Estimated by a model fitted to DFT

When the Ga_Si–Y_Si complex in Si2N2O (disilicon dinitride oxide) (Cmc2_1) is calculated with ML-predicted hybrid DFT (HSE06), the binding energy (positive if they attract) (Ga_Si(-1) + Y_Si(-1) → Ga_Si–Y_Si(-2)) is -0.79 eV.